Surrogate-model predictions

α-quartz SiO<sub>2</sub> in P3<sub>2</sub>21, Si-site Ge next to Si-site Y (GeSi–YSi) by surrogate HSE → complex binding energy (Ge<sub>Si</sub><sup>0</sup> + Y<sub>Si</sub><sup>0</sup> ⇌ (Ge<sub>Si</sub>-Y<sub>Si</sub>)<sup>0</sup>, energy released on pairing) 0.16 eV
α-Al<sub>2</sub>O<sub>3</sub> in R-3c, Al-site La next to Fe in an interstitial position (La<sub>Al</sub>–Fe<sub>i</sub>) by ML-HSE (remark: shallow levels aren't counted) → E<sub>c</sub> − ε(-1/-2) 0.1 eV
rutile TiO<sub>2</sub>, W diffusing interstitially, +4 charge state by ML-predicted r²SCAN → migration barrier 1.75 eV
cubic diamond (C), Be on a lattice site next to Ni in an interstitial position (Be<sub>C</sub>–Ni<sub>i</sub>) by ML-HSE → complex binding energy (neutral defects, energy released on pairing) 4.96 eV
ZnO, O-site C next to Ni in an interstitial position (C<sub>O</sub>–Ni<sub>i</sub>) by surrogate HSE (remark: shallow levels aren't counted) → ε(+2/+1) − E<sub>v</sub> 0.87 eV
rock-salt TiC, C-vacancy-assisted migration of C-site Au by ML-estimated r²SCAN → migration barrier 4.73 eV
2H-WSe<sub>2</sub> in P6<sub>3</sub>/mmc, Se-site P next to W-site Zr (PSe–ZrW) by ML-predicted HSE (remark: shallow levels aren't counted) → ε(-2/-3) − E<sub>v</sub> 1.24 eV
HfZrO<sub>4</sub> in Pc, Zr-site La next to O-site Se (LaZr–SeO), alloy with ordered site occupancy by estimated HSE → complex binding energy (La<sub>Zr</sub><sup>-1</sup> + Se<sub>O</sub><sup>+2</sup> ⇌ (La<sub>Zr</sub>-Se<sub>O</sub>)<sup>+1</sup>, energy released on pairing) 0.75 eV
cuprite (Cu<sub>2</sub>O), O-site Cl next to O-site F (ClO–FO) by ML-HSE (remark: shallow levels aren't counted) → ε(0/-2) − E<sub>v</sub> 1.66 eV
GaAs, Ga-site Ca next to Ga-site Na (CaGa–NaGa) by surrogate HSE → complex binding energy (Ca<sub>Ga</sub><sup>-1</sup> + Na<sub>Ga</sub><sup>-1</sup> ⇌ (Ca<sub>Ga</sub>-Na<sub>Ga</sub>)<sup>-2</sup>, energy released on pairing) -0.11 eV
ZnSe, Pt diffusing interstitially, +2 charge state by ML-predicted r²SCAN → migration barrier 0.77 eV
β-Si<sub>3</sub>N<sub>4</sub>, S diffusing interstitially, +2 charge state by estimated HSE → migration barrier 0.73 eV
sinoite (Si<sub>2</sub>N<sub>2</sub>O), Si-site P next to Fe in an interstitial position (P<sub>Si</sub>–Fe<sub>i</sub>) by surrogate HSE → complex binding energy (neutral defects, energy released on pairing) 1.57 eV
4H-SiC, C-site Cl next to Ni in an interstitial position (Cl<sub>C</sub>–Ni<sub>i</sub>) by ML-predicted HSE → complex binding energy (Cl<sub>C</sub><sup>0</sup> + Ni<sub>i</sub><sup>0</sup> ⇌ (Cl<sub>C</sub>-Ni<sub>i</sub>)<sup>0</sup>, energy released on pairing) 1.09 eV
c-In<sub>2</sub>O<sub>3</sub>, In-site W next to N in an interstitial position (W<sub>In</sub>–N<sub>i</sub>) by estimated HSE → complex binding energy (Fermi level at the host's own trapped hole's level, energy released on pairing) -2.34 eV
GaN, Ga-site Y next to Ga-site Y (YGa–YGa) by ML-predicted HSE → complex binding energy (Y<sub>Ga</sub><sup>0</sup> + Y<sub>Ga</sub><sup>0</sup> ⇌ (Y<sub>Ga</sub>-Y<sub>Ga</sub>)<sup>0</sup>, energy released on pairing) -0.11 eV
GaP, Ga-vacancy-assisted migration of Ga-site Nb, -1 charge state by ML-predicted HSE → migration barrier 2.26 eV
hexagonal La<sub>2</sub>O<sub>3</sub> in P-3m1, La-site Si next to La-site Ta (SiLa–TaLa) by estimated HSE → complex binding energy (Si<sub>La</sub><sup>-1</sup> + Ta<sub>La</sub><sup>0</sup> ⇌ (Si<sub>La</sub>-Ta<sub>La</sub>)<sup>-1</sup>, energy released on pairing) 0.58 eV
ZnTe, Te-site C next to Zn-site Nb (CTe–NbZn) by ML-HSE → complex binding energy (p-type limit, E<sub>F</sub> = E<sub>v</sub>, energy released on pairing) 0.55 eV
BN in F-43m, Cl migration by the vacancy mechanism, zinc-blende, on N's site, paired with a vacancy of N, charge +1 by surrogate r²SCAN → migration barrier 6.42 eV
bulk 2H-WS<sub>2</sub>, Ta diffusing interstitially, +1 charge state by surrogate HSE → migration barrier 1.54 eV
rhombohedral LaAlO<sub>3</sub> in R-3c, La-site Ca next to La-site Cu (CaLa–CuLa) by surrogate HSE → complex binding energy (Ca<sub>La</sub><sup>-1</sup> + Cu<sub>La</sub><sup>-1</sup> ⇌ (Ca<sub>La</sub>-Cu<sub>La</sub>)<sup>-2</sup>, energy released on pairing) 0.03 eV
2H-MoS2 in P63/mmc, Hf on Mo's site next to Ti on Mo's site by ML-HSE (remark: shallow levels aren't counted) → ε(-2/-3) − E<sub>v</sub> 1.21 eV
Si, C on a lattice site next to vanadium in an interstitial position by surrogate HSE (remark: shallow levels aren't counted) → ε(+2/+1) − E<sub>v</sub> 0.32 eV